Compound	Symmetry	Theory	Predicted E$_{g}$^dir [eV]
monoclinic CoBa$_{2}$N$_{2}$	C2/m	ML-r2SCAN	0.39
tetragonal Al$_{2}$GeTe$_{4}$	I4	ML-r²SCAN+rVV10	1.59
orthorhombic La$_{2}$Ba$_{3}$S$_{7}$	Amm2	ML-r²SCAN+rVV10	1.84
tetragonal SrB$_{2}$Cl$_{8}$	I$\bar{4}$2d	ML-HSE06	6.98